{"compound": "Sr2O(AsO4)", "space_group": "C2/c", "system": "at 300 K", "method": "ML-r2SCAN+U", "lattice thermal conductivity κl in the c direction [W/(m K)]": 2.21}
{"compound": "Ag2CdSnSe2S2", "space_group": "C2", "system": "at 300 K", "method": "ML-r²SCAN", "lattice thermal conductivity κl in the c direction [W/(m K)]": 0.43}
{"compound": "ZnPd2F6", "space_group": "C2/c", "system": "at 300 K", "method": "ML-r²SCAN", "lattice thermal conductivity κl in the c direction [W/(m K)]": 2.88}
{"compound": "triclinic Cs3Y5SeOF14", "space_group": "P-1", "system": "T/K = 300", "method": "ML-r²SCAN", "lattice thermal conductivity κl in the c direction [W/(m K)]": 1.01}